compound, symmetry, theory, electron effective mass [mₑ]
C₁₉H₁₄AtS, #2, ML-r2SCAN+rVV10, 3.5
Sc₂GeTe₃Se, #160, "ML-r2SCAN, without spin-orbit coupling, over all directions", 0.65
K₂NaInAs₂, #72, ML-r2SCAN+rVV10, 0.157
RbLiAg₂Br₄, #23, ML-r2SCAN+rVV10, 0.39
MoSi₂O₆, #15, ML-r2SCAN+U, 10.5
K₂Sn₂S₅, #15, ML-r2SCAN+rVV10, 0.55
CsBeAsO₄, #33, ML-DFT-r2SCAN, 0.51
PbSn₃O₈, #154, "ML-r2SCAN, without spin-orbit coupling, over all directions", 0.38
K₄MgP₁₄, #2, ML-r2SCAN+rVV10, 1.78
sodium hexachloroplumbate (Na₂PbCl₆), #148, ML-r2SCAN+rVV10, 1.46
Cs3RhF6, Fm-3m, ML-DFT-r2SCAN, 3.4
ScGaHfO5, Pnma, ML-DFT-r2SCAN, 0.74
Ac₄YNbSe₂F₁₄, #64, ML-DFT-r2SCAN, 15.0
GeBPO6, P1, "ML-r2SCAN+rVV10, without spin-orbit coupling, over all directions", 0.65
Tl₂H₂P₂O₆·2H₂O, #14, ML-DFT-r2SCAN, 1.23
ZrTiMn2O8, I4cm, ML-r2SCAN+U, 1.42
FrP₂, #12, ML-r2SCAN+rVV10, 0.50
Sr₃GeO, #221, ML-DFT-r2SCAN, 0.144
Ca₅GaTi₃NbSi₅O₂₅, #2, ML-DFT-r2SCAN, 3.0
MgW₂O₄, #227, ML-r2SCAN+U, 0.41
C₆H₁₆N₆O₁₀Zn, #15, ML-r2SCAN+rVV10, 10.6
ordered BaTe₀.₅Se₀.₅, #123, ML-r2SCAN+rVV10, 0.40
KLiCeBr6, P-31c, ML-r2SCAN+rVV10, 48
Ba2SeO5, Fmm2, ML-DFT-r2SCAN, 0.66